Properties predicted by machine learning (not simulated directly).

Q: What does ML-r²SCAN give for amorphous Fe-La (32 at.% La, balance Fe) (remark: a learned potential made the glass)?
A: The density is 6.8 g/cm³.

Q: What does ML-r²SCAN give for amorphous Mo-Ni-Sn-Co (18 at.% Ni, 6 at.% Sn and 5 at.% Co, balance Mo) (remark: a learned potential made the glass)?
A: The density is 9.8 g/cm³.

Q: What does ML-r²SCAN give for amorphous Co-C-P-B (13 at.% C, 6 at.% P and 4 at.% B, balance Co) (remark: a learned potential made the glass)?
A: The density is 8.2 g/cm³.

Task: estimate the ML-r²SCAN+rVV10 result for amorphous niobium lanthanum oxide (Nb0.69La0.31O2.19) (remark: a learned potential made the glass).
Answer: density 5.1 g/cm³

Q: What does ML-r²SCAN+rVV10 give for amorphous As12In8Te80 (remark: a learned potential made the glass)?
A: The density is 5.7 g/cm³.

Q: What does ML-r²SCAN give for amorphous Fe71B21Ni8 (remark: a learned potential made the glass)?
A: The density is 7.4 g/cm³.

Q: What does ML-r²SCAN give for amorphous Ta-B-Si-Zr (27 at.% B, 12 at.% Si and 10 at.% Zr, balance Ta) (remark: a learned potential made the glass)?
A: The density is 12.0 g/cm³.

Task: estimate the ML-r²SCAN+rVV10 result for amorphous hafnium tantalum oxide (Hf0.84Ta0.16O2.08) (remark: a learned potential made the glass).
Answer: density 9.3 g/cm³